Predictions of a model fitted to DFT for known or invented materials:

Crystal & Space group & Method & Result \\
\hline
CTe$_5$Zr$_4$ & No. 12 & ML-r²SCAN+rVV10 & elastic constant (C33) 107 GPa \\
Ge$_2$NNi$_8$ & No. 71 & ML-DFT (r2SCAN) & reflectance (550 nm) 54.3 % \\
CrFS & No. 160 & ML-r²SCAN+rVV10 & electron mass (in the ab plane) 1.00 m_e \\
Br$_3$RbTl$_2$ & No. 164 & ML-r²SCAN+rVV10 shifted to the HSE06 gap & direct absorption at 589 nm 0.0 per μm \\
CaS$_4$ScY & No. 74 & ML-DFT (r2SCAN) & vibrational free energy (298 K) -4 meV/atom \\
BaGeO$_5$Sn & No. 15 & ML-r²SCAN shifted to the HSE06 gap & refractive index at long wavelengths 1.83 \\
GaMo$_2$Pd$_6$ & No. 187 & ML-DFT (r2SCAN) & daylight through a 10 nm film 16.9 % \\
In$_3$SrV$_2$ & No. 63 & ML-DFT (r2SCAN) & permittivity at 633 nm (ε2) 22.4 \\
Ni$_9$Pd$_3$Si$_2$ & No. 7 & ML-DFT (r2SCAN) & resistivity times mean free path 14.2 ×10⁻¹⁶ Ω m² \\
C20H14BrPO4 & P-1 & ML-r²SCAN+rVV10 shifted to the HSE06 gap & direct absorption at 589 nm 0.0 per μm \\
Al$_2$LaSr$_2$Zr & No. 164 & ML-DFT (r2SCAN) & interband ε2 (5 eV) 4.36 \\
GeMgNb & No. 62 & ML-DFT (r2SCAN) & Debye temperature 418 K \\